Surrogate-model predictions

Q: What does ML-r2SCAN+rVV10 give for rhombohedral CsICl$_2$(10-11) deposited on tetragonal BaWO$_4$(101)?
A: The interfacial work of separation is 0.31 J/m^2.

Q: What does ML-r2SCAN+rVV10 give for tetragonal FeNi(001) deposited on hexagonal AlB$_2$(0001)?
A: The interfacial work of separation is 4.39 J/m^2.

Q: What does ML-r2SCAN+rVV10 give for tetragonal NbPd$_3$(101) deposited on tetragonal Sn(100)?
A: The interfacial work of separation is 2.94 J/m^2.

Task: estimate the ML-r2SCAN+rVV10 result for cubic CoGa(110) deposited on orthorhombic LaYO$_3$(001) (remark: this method failed a lab check: work of separation).
Answer: interfacial work of separation 1.21 J/m^2

Q: What does ML-r2SCAN+rVV10 give for tetragonal HfSiS(001) deposited on cubic LaCd(100)?
A: The interfacial work of separation is 1.65 J/m^2.

Task: estimate the ML-r2SCAN+rVV10 result for cubic TiIr$_3$(100) deposited on hexagonal Hf$_5$Si$_3$(10-10).
Answer: interfacial work of separation 6.04 J/m^2

Task: estimate the ML-r2SCAN+rVV10 result for hexagonal Be(10-11) deposited on cubic Pd$_{13}$Te$_3$(100).
Answer: interfacial work of separation 3.66 J/m^2

Q: What does ML-r2SCAN+rVV10 give for cubic MgTe$_2$(100) deposited on orthorhombic FeSe$_2$(010)?
A: The interfacial work of separation is 0.43 J/m^2.

Q: What does ML-r2SCAN+rVV10 give for CsCl-type SmRh(100) deposited on antifluorite Ir$_2$P(111)?
A: The interfacial work of separation is 4.18 J/m^2.

Q: What does ML-r2SCAN+rVV10 give for monoclinic Zn$_3$Mo$_2$O$_9$(001) deposited on tetragonal CdAs$_2$(100)?
A: The interfacial work of separation is 0.53 J/m^2.

Q: What does ML-r2SCAN+rVV10 give for cubic Nb$_3$Pt(110) deposited on hexagonal TiB$_2$(10-12)?
A: The interfacial work of separation is 5.01 J/m^2.

Task: estimate the ML-r2SCAN+rVV10 result for C2/m TaSb2(20-1) on Fm-3m HoN(100) (remark: this method failed a lab check: work of separation).
Answer: interfacial work of separation 0.77 J/m^2

Task: estimate the ML-r2SCAN+rVV10 result for hexagonal MgB$_2$(0001) deposited on cubic CdS(111)A (remark: this method failed a lab check: work of separation).
Answer: interfacial work of separation 1.25 J/m^2

Q: What does ML-r2SCAN+rVV10 give for the MoSi-terminated A15-type Mo$_3$Si(001)/RuAl(110) interface (remark: this method has passed no lab check, and failed one on pairs that react)?
A: The interfacial work of separation is 4.37 J/m^2.

Task: estimate the ML-r2SCAN+rVV10 result for Fm-3m LaS(100) on Pnma PtGe(011).
Answer: interfacial work of separation 1.75 J/m^2

Q: What does ML-r2SCAN+rVV10 give for Re(0001) on WO2(100) (tugarinovite structure) (remark: this method has passed no lab check, and failed one on pairs that react)?
A: The interfacial work of separation is 2.18 J/m^2.

Task: estimate the ML-r2SCAN+rVV10 result for P63/mmc Ru(10-10) on R-3m KErTe2(0001) (remark: this method failed a lab check: work of separation).
Answer: interfacial work of separation 0.54 J/m^2

Task: estimate the ML-r2SCAN+rVV10 result for monoclinic TaAs$_2$(10-1) deposited on trigonal CaMg$_2$N$_2$(10-11) (remark: this method failed a lab check: work of separation).
Answer: interfacial work of separation 0.76 J/m^2

Q: What does ML-r2SCAN+rVV10 give for Fm-3m NaBr(100) on C2/c Ba2ZnO3(001)?
A: The interfacial work of separation is 0.48 J/m^2.

Task: estimate the ML-r2SCAN+rVV10 result for C40 TaGe$_2$(10-11) deposited on B2 TbMg(111).
Answer: interfacial work of separation 2.79 J/m^2

Task: estimate the ML-r2SCAN+rVV10 result for tetragonal Sr$_3$Ti$_2$O$_7$(001) deposited on tetragonal ZnGeAs$_2$(100).
Answer: interfacial work of separation 1.07 J/m^2

Q: What does ML-r2SCAN+rVV10 give for the wurtzite-type AlN(10−10)/Li(110) interface (remark: this method failed its lab check)?
A: The interfacial work of separation is 1.65 J/m^2.

Q: What does ML-r2SCAN+rVV10 give for Pnma SrZnO2(001) on P4/nmm BiOCl(001)?
A: The interfacial work of separation is 0.47 J/m^2.

Q: What does ML-r2SCAN+rVV10 give for rhombohedral Ba$_3$As$_2$O$_8$(0001) deposited on trigonal MgBr$_2$(0001)?
A: The interfacial work of separation is 0.22 J/m^2.

Q: What does ML-r2SCAN+rVV10 give for cubic Laves phase PrPt$_2$(111) deposited on cubic PbTe(100) (remark: this method failed a lab check: work of separation)?
A: The interfacial work of separation is 1.76 J/m^2.

Q: What does ML-r2SCAN+rVV10 give for hexagonal WC(10-10) deposited on tetragonal WB(001)?
A: The interfacial work of separation is 4.58 J/m^2.

Task: estimate the ML-r2SCAN+rVV10 result for hexagonal WC(10-10) deposited on PbFCl-type CaHBr(001) (remark: this method failed a lab check: work of separation).
Answer: interfacial work of separation 0.28 J/m^2

Task: estimate the ML-r2SCAN+rVV10 result for tetragonal Ta$_2$B(101) deposited on δ-ZnCl$_2$(100) (remark: this method failed a lab check: work of separation).
Answer: interfacial work of separation 2 J/m^2

Task: estimate the ML-r2SCAN+rVV10 result for P63/mmc Ru(10-10) on P63/mmc Re(0001).
Answer: interfacial work of separation 5.87 J/m^2

Q: What does ML-r2SCAN+rVV10 give for the trigonal boria-type B$_2$O$_3$(01−11)/Ce(111) interface (remark: this method failed a lab check: a work of adhesion's change between two substrates)?
A: The interfacial work of separation is 0.97 J/m^2.

Task: estimate the ML-r2SCAN+rVV10 result for fcc Al(110) deposited on tetragonal WSi$_2$(001).
Answer: interfacial work of separation 2.55 J/m^2

Task: estimate the ML-r2SCAN+rVV10 result for Rh(001) on SnO2-ended BaSnO3(001) (cubic perovskite structure) (remark: this method failed a lab check: a work of adhesion's change between two substrates).
Answer: interfacial work of separation 2.28 J/m^2